ML-r2SCAN meta-GGA gives a Ta<sub>3</sub>Tl/a-SiO<sub>2</sub> stack (remark: a learned potential made the glass) a unrelaxed work of separation of 0.7 J/m². ML-DD-RSH-CAM predicts that La on Hg's site in MgHg3Te4 in P-43m (remark: further charges may be stable) has a transition level above valence band (+1/0) of 1.0 eV. an ML model of a learned potential predicts that a-Se<sub>17</sub>Ga<sub>14</sub>Ge<sub>8</sub>S<sub>61</sub> has a density of 2.9 g/cm³. ML-r2SCAN meta-GGA predicts that dilute-limit Cu incorporation in hexagonal Sc in P6/mmm has a heat of solution from its element of 0.1 eV. ML-r2SCAN meta-GGA predicts that the (0 0 1) facet of tetragonal Cu<sub>2</sub>SrP<sub>2</sub> in I4/mmm has a work function of 1.9 eV. ML-HSE06 hybrid DFT predicts that amorphous As80Al20 oxide (remark: a learned potential made the glass) has a predicted gap with tail states of 4.6 eV. ML-r²SCAN+D3 gives amorphous As40Sb12Se48 (remark: a learned potential made the glass) a formation energy of 0.0 eV/atom. ML-HSE06 hybrid DFT gives CuZn2GaSe4 in I-42m an electronic permittivity of 6.7.